In9Y5Fe2 (P4/nmm), neutral V_{Y}, Y-rich conditions by ML-r2SCAN => formation energy E_f 2.01 eV
Ni3Pr2P4 (P-4m2) by ML-r2SCAN, quasi-harmonic to first order => average linear CTE at room temperature (r2SCAN) 12.0 10⁻⁶/K
Cu2W3Y (Cmmm) by ML-r2SCAN => estimated electronic band gap 0.00 eV
Fe (P63/mmc), Fe migration by the vacancy mechanism, path: the easiest by ML-r2SCAN on a learned potential's paths => migration energy barrier 0.61 eV